Estimated by a model fitted to DFT

formula, method, work of separation W_sep [J/m^2]
Na3P(10-10) grown on Si2N2O(010), estimated r2SCAN+rVV10, 1.75